formula, symmetry, case, theory, remark, result
C26H26O2N10S14 (001) surface, "P-1, no. 2", -, ML-r2SCAN+D4, -, IP 4.92 eV
Cd2Sb3I, "C2/c, no. 15", -, ML-r2SCAN, -, predicted bandgap 1.18 eV
Al2SrO4, "P63, no. 173", Li interstitial, "an ML model of the study of a defect (r2SCAN, against HSE06's band edges)", further charges may be stable, "energy of formation of the defect with the Fermi energy at the gap centre, in the growth limit that favours it -1.12 eV"
"Y5Sn3/Si(110) metal-semiconductor junction, with segregated Ba", -, -, ML-r2SCAN, -, interfacial energy γ 0.16 J m-2
Sr3Se2S (10-10) surface, "P-3m1, no. 164", -, ML-r2SCAN+rVV10, -, IP 4.05 eV
IrYB, "Pbca, no. 61", -, ML-PBEsol, -, predicted bandgap 0.00 eV
Cmcm LaRh(010) covered by Pm-3m YZn(100), -, -, ML-r2SCAN+rVV10, this method failed a lab check, ideal work of separation 2.12 J m-2
Ni2MgLi, "Fm-3m, no. 225", -, ML-r2SCAN, -, ΔH_f 0.00 eV per atom
LuMoO4Br, C2/c, -, ML-r2SCAN, without LO-TO splitting, highest optical phonon frequency at Γ 966 cm^-1
Pd(001) on Ta-ended TaN(0001) (tungsten carbide structure), -, -, ML-r2SCAN+rVV10, this method failed a lab check, ideal work of separation 5.90 J m-2
SmNi2Sb2, P4/nmm, (112) surface, ML-r2SCAN, -, energy of adsorption of NH3 (r²SCAN meta-GGA) -1.08 eV
Cu2AlTa10BaS6, "P3m1, no. 156", -, ML-r2SCAN+rVV10, -, Drude plasma energy ħΩ_p 2.38 eV
monolayer HfSe2/Nb2CS2, -, -, ML-r2SCAN+rVV10 with HSE06 band edges, this method failed a lab check, Schottky barrier height for electrons 0.88 eV
Pnma BiCuS2(001)/Fm-3m CaSe(100) interface, -, -, ML-r2SCAN+rVV10 with HSE06 band edges, -, valence band step from CaSe to BiCuS2 -0.31 eV
TiAlBaTlO5 (10-1) surface, "C2, no. 5", -, ML-r2SCAN, -, surface energy 0.85 J m-2
SnGa4Sb2Te, "I-42m, no. 121", carriers: electrons, "ML-HSE06 with spin-orbit coupling where it matters, over all directions", -, effective mass of electrons 0.058 m_e
amorphous As40Ga8S48Se4, -, -, ML-HSE06, a learned potential made the glass, predicted bandgap without tail states 2.28 eV
Au2PtLa8, "C2/m, no. 12", -, ML-r2SCAN, -, Drude plasma energy ħΩ_p 2.30 eV
InScPbCl6, "P312, no. 149", -, ML-HSE06, -, predicted bandgap 3.85 eV
film of Au(111) on TiB(210), -, -, ML-r2SCAN+rVV10, this method failed a lab check, ideal work of separation 3.13 J m-2
Zn3CuNiAg3Pt8, P2/m, -, ML-r2SCAN, -, Drude plasma energy ħΩ_p 5.56 eV
monolayer MoS2/ZrC(100), -, -, ML-r2SCAN+rVV10 with HSE06 band edges, this method failed a lab check, Schottky barrier height for electrons 0.17 eV
Ge2ON2, "Cmc21, no. 36", substitutional Sb on the Ge site, ML-r2SCAN with HSE06 band edges, further charges may be stable, (0/+1) charge transition level above the VBM 3.32 eV
Ba3CoRu2O9, P-3m1, -, ML-r2SCAN+U, -, G 78 GPa